Estimated by a model fitted to DFT

[estimated r2SCAN+rVV10] P6/mmm TaB2(10-11) on P63mc PbI2(0001) (remark: this method failed a lab check: work of separation): ideal work of separation (W_sep) = 0.34 J/m²
[estimated r2SCAN+rVV10] B-terminated AlB2(0001) (aluminium diboride type) covered by Sr(111) (remark: this method has passed no lab check, and failed one on pairs that react): separation work = 2.7 J/m²
[estimated r2SCAN+rVV10] LaRh(010) [Cmcm] on ZnF2(110) [P4_2/mnm] (remark: this method failed a lab check: work of separation): ideal work of separation (W_sep) = 1.43 J/m²
[estimated r2SCAN+rVV10] W2B(101) (CuAl2 type) covered by Pb(111) (remark: this method has passed no lab check, and failed one on pairs that react): separation work = 2.32 J/m²
[estimated r2SCAN+rVV10] Sr2NBr(10-14) [R-3m] on BN(0001) [P6_3/mmc]: ideal work of separation (W_sep) = 0.33 J/m²
[estimated r2SCAN+rVV10] Tm(10-10) [P6_3/mmc] on Pt2Si(112) [I4/mmm]: ideal work of separation (W_sep) = 4.28 J/m²
[estimated r2SCAN+rVV10] AlInP2(112) [P-4m2] [zincblende (110)] on CaGeN2(001) [I-42d]: ideal work of separation (W_sep) = 1.61 J/m²
[estimated r2SCAN+rVV10] P63/mmc Cd(0001) on P63/mcm Nb5N6(0001): ideal work of separation (W_sep) = 1.65 J/m²